corundum-structured Al<sub>2</sub>O<sub>3</sub>(01−12)–Cu<sub>3</sub>Au(111) interface by ML-r²SCAN+rVV10 (remark: this method failed a lab check) -> work of separation 1.07 J/m²
Nb5Zn2 in C2/m by ML-r2SCAN meta-GGA -> formation energy -0.01 eV per atom
InF<sub>2</sub> in No. 52 by ML-HSE06 hybrid DFT -> electronic permittivity 3.07
CdIn2S4 in Fd-3m by ML-r2SCAN meta-GGA -> shear modulus 24.6 GPa
K4Rb6Ba5Ca5F40 in Immm by ML-r2SCAN meta-GGA -> bulk modulus 43.4 GPa
Be in Ni at 650 K by ML-r2SCAN meta-GGA -> free energy of segregation to grain boundaries -0.38 eV
Ti<sub>3</sub>In/HfO<sub>2</sub> by ML-r2SCAN meta-GGA (remark: a learned potential made the glass; this method failed a lab check) -> effective work function 3.61 eV
CaNi2Al5 in Immm by ML-r2SCAN meta-GGA -> plasma frequency 5.06 eV
ZnAl<sub>2</sub>SnN<sub>4</sub> in No. 121 by ML-HSE06 with spin-orbit coupling where it matters, over all directions -> electron effective mass 0.254 electron masses
YRhSb in No. 189 by ML-r2SCAN meta-GGA -> plasma frequency 2.88 eV
LaPtAsO in No. 129 by ML-r²SCAN+U -> plasma frequency 3.88 eV
interface between YPb<sub>3</sub> and Si(001) by ML-r²SCAN with HSE06 band edges (remark: this method failed a lab check) -> electron barrier 0.16 eV